Estimates, from a fitted model

# ML-estimated heat conductivity [W/(m K)]
CsBiO2 = 1.10
BiSCl2O = 0.86
Li4ZnAs2 = 3.11
MoGeTe3 = 1.94
CaMg(SiTe3)2 (space group R-3, rhombohedral) = 0.92
RbPb2Cl5 = 0.472
Ag8SiSe6 (space group Pmn21) = 0.248
Rb3Ga2P3 = 2.08
Zn3Sn2Te6 = 1.47
K3Bi2I6Cl3 = 0.276
CaSiAs2 = 5.0
Nd0.07Yb0.93VO4 = 3.99
Zn0.2Mg0.8Se = 4.25
Co3Ge2Se6 = 2.65
CsCo1.29Sn0.71S4 = 1.11
Cs2SnO3 = 1.34
Cu5P3O12F = 2.59
SrMg2Zn3Sb4 = 1.52
KIn3S5 = 1.46
NaYMo3O8 = 4.20
Ca0.47Sr0.53Co1.93As2 = 12.3
RbBiTe2 = 0.68
TbP0.02N0.98 = 8.9
Cu3NbS3.65Se0.35 = 3.06
Cu3SnP7 = 3.26
Cu2AsSe3 = 2.39
Ca0.94Sr0.06SiO3 = 2.96
NbCoSi = 10.8
VCoO2 = 7.0
Be2SnSiP4 = 20.9
ZnTe0.95O0.05 = 5.4
Ga0.8As1.2Se0.3 = 4.63